Surrogate-model predictions

formula; functional; remark; W_sep [J/m2]
TiN(001) coating on WSi2(101) (molybdenum disilicide structure); ML-predicted r2SCAN+rVV10; this method has passed no lab check, and failed one on pairs that react; 1.8
tetragonal NbAs(001) on a cubic RhSi(100) substrate; ML-predicted r2SCAN+rVV10; -; 4.6
cubic Al(100) on a cubic K2PtCl6(100) substrate; ML-predicted r2SCAN+rVV10; this method failed a lab check: work of separation; 0.3
cubic YbHg(110) on a monoclinic Ga4GeO8(20-1) substrate; ML-predicted r2SCAN+rVV10; this method failed a lab check: work of separation; 1.4
cubic TbHg(100) on a cubic Rh(111) substrate; ML-predicted r2SCAN+rVV10; -; 4.2
cubic HoHg(110) on an orthorhombic Bi2GeO5(100) substrate; ML-predicted r2SCAN+rVV10; this method failed a lab check: work of separation; 2.7
P21/c Pt5Se4(001) on Cmcm BaZnOS(110); ML-predicted r2SCAN+rVV10; this method failed a lab check: work of separation; 0.9
I4/mcm Zr2Si(001) on P21/m Nb2Se3(10-1); ML-predicted r2SCAN+rVV10; -; 2.4